Estimates, from a fitted model

Columns: ML-estimated volume modulus [GPa]; ML-estimated formation enthalpy [eV/atom]
Ni0.52Mn0.48: 130 -0.19
GdTi1.35V1.65Ge0.35: 82 -0.24
BiPbNO2: 83 -0.72
Lu2Pt2O7: 224 -2.2
V2CaBi2: 50 -0.32
NiH2SeO5: 54 -1.0
Al0.08Ga0.92P: 86 -0.54
Re2H6BaCN2O10: 27.6 -1.4
Zr4NiAs2: 132 -1.0
MgAg0.965Ni0.0047Cr0.0003Sb0.99: 54 -0.27
Al3W: 151 -0.20
Gd2BaFe2S7: 61 -1.7
Y0.94Tb0.06Mn6Sn6: 63 -0.22
Dy2W2O7 (Fd-3m): 179 -2.9
Pt0.8Ir0.2: 281 0.07
Zn1.92Si0.84Ti0.2O4: 131 -2.4
BiSeCl: 30.0 -0.67
Au0.2Pd0.8Te2: 63 -0.26
Be3Ga1.96Cr0.04Si6O18: 172 -3.0
Hf2SiS (P6_3/mmc): 157 -1.2
Te4Ir2N: 91 -0.16
Hg2WO5: 64 -1.4
CeNi4Sb12 (Im-3): 87 -0.32
AlSe: 30.1 -1.0